Formula & Space group & Theory & SOC-induced conduction-band spin splitting [meV] \\
\hline
Ra2BiNbO6 & P4mm & ML-r2SCAN + SOC & 21.2 \\
Si3Sb8Se16 & P-1 & ML-r2SCAN + SOC & 0.0 \\
CaLa$_2$NpO$_{12}$SbSr$_2$ & Pm & ML-r2SCAN + SOC & 3.4 \\
C$_{16}$H$_9$NbO$_6$ & Pc & ML-r2SCAN + SOC & 0.0 \\
F$_4$La$_2$S & R$\bar{3}$m & ML-r2SCAN + SOC & 0.0 \\
O$_6$PtSrY$_2$ & P2$_1$/c & ML-r2SCAN + SOC & 0.0 \\
Ba3Ga2TiO8 & P-3m1 & ML-r2SCAN + SOC & 0.0 \\
H$_8$IrC$_8$IO$_2$ & P$\bar{1}$ & ML-r2SCAN + SOC & 0.0 \\